Estimates, from a fitted model

Each compound, then its ML-estimated band gap [eV]
Ag2 Na1 P1 Se4: 2.18
Eu2AgPS4: 2.13
CsNbTe0.06W0.94O6: 3.40
Y2Se3: 2.22
Co1 La2 O6 Si1: 2.67
Fe2 H2 O6 Si1: 2.68
As1 C1 Li3 Mn1 O7: 4.21
Al1 Na1 S3 Sr1: 4.19
C0.06N0.94: 6.68
B4 Ba1 Bi2 O10: 3.46
Na2Sr0.9Ba0.1S4Ge: 3.78
Ba3CaS4: 3.68
Au1 O4 V1: 1.83
La0.99Ce0.01I3: 3.26
GaSb0.9As0.1: 0.65
Nd3.76Sc0.24AlSbS9: 2.14
CsSnCl0.71Br2.29: 2.05
Cd2 In2 O13 Sn4: 3.13
Ta11Cu1.9Cs0.1O30: 2.66
Ca2 Ga1 Gd1 Se5: 2.31
Dy2MgS4: 3.14
K1 P2 S10 Sc3: 2.39
Cl7 Fe2 K1: 2.44
Ge0.001Pb0.999Se: 0.23